At the ML-HSE06 level, RbCrTe2 (space group #164) shows a predicted band gap of 0.9 eV. According to ML-r2SCAN, the (01-15) surface of Sc4As2Te (space group R-3m) has an electron work function of 3.3 eV. At the ML-r2SCAN level, Sc4Ti3SbSe6 (space group #63) shows a heat of formation of -1.5 eV per atom. According to ML-r2SCAN+rVV10, a Ni3B(010)/SrTiO3(110) stack (remark: this method failed a lab check) has a work of separation of 1.9 J/m². At the ML-HSE06 with spin–orbit coupling level, the Al0.8125Ga0.1875As0.375Sb0.625/In0.125Al0.1875Ga0.6875Sb interface, pseudomorphic on GaSb(001) (remark: this method failed a lab check) shows a barrier height for electrons going from the first layer to the second layer of -0.1 eV. At the ML-r2SCAN level, the (103) surface of CaHg2CdF8 (space group I-4m2) shows an E_vac − E_VBM of 8.0 eV. According to ML-r2SCAN+rVV10, monolayer BiOI on NbS2 has an unrelaxed work of adhesion of 0.3 J/m². At the ML-r2SCAN level, YPo3(110) surface (space group #63) shows an electron work function of 4.7 eV.